Estimates from a network trained on simulations for possibly hypothetical materials (not simulated directly).

compound & theory & d$_{min}$ (film–substrate) [Å] \\
\hline
Rh(100) (Fm$\bar{3}$m)/AgCu$_2$PS$_4$(010) (Pmn2$_1$) interface & ML-r²SCAN+rVV10 & 2.25 \\
KNbO$_3$(010) (Amm2)/AlGaAs$_2$(100) (P$\bar{4}$m2) [zincblende (110)] interface & ML-r²SCAN+rVV10 & 1.83 \\